Estimated by a model fitted to DFT

CaCN₂(112̄0) (R3̄m)/AlPO₄(0001) (P3₁21) interface / surrogate r2SCAN+rVV10 / work of separation (WoS) 1.48 J m⁻²
Tl(0001) on Mo5Si3(101) (W5Si3 structure) / surrogate r2SCAN+rVV10 (remark: this method has passed no lab check, and failed one on pairs that react) / interfacial cleavage energy 1.74 J m⁻²
Im-3m Cr(110) on Fm-3m Al(111) / surrogate r2SCAN+rVV10 / work of separation (WoS) 3.8 J m⁻²
Pd(100) (Fm3̄m)/NiSb(101̄1) (P6₃/mmc) interface / surrogate r2SCAN+rVV10 / work of separation (WoS) 3.53 J m⁻²
P₂O₅(100) (Pnma)/CaIr₂P₂(101̄0) (P3₂21) interface / surrogate r2SCAN+rVV10 / work of separation (WoS) 0.62 J m⁻²
HfRu(110) (Pm3̄m)/InSb(110) (F4̄3m) interface / surrogate r2SCAN+rVV10 (remark: this method failed a lab check: work of separation) / work of separation (WoS) 2.12 J m⁻²
NaTaO₃(120) (orthorhombic perovskite type) with a NiAl(110) overlayer / surrogate r2SCAN+rVV10 (remark: this method failed a lab check: a work of adhesion's change between two substrates) / interfacial cleavage energy 0.76 J m⁻²
Ta₂GaC(0001) (P6₃/mmc)/MgPSe₃(0001) (R3̄) interface / surrogate r2SCAN+rVV10 (remark: this method failed a lab check: work of separation) / work of separation (WoS) 3.61 J m⁻²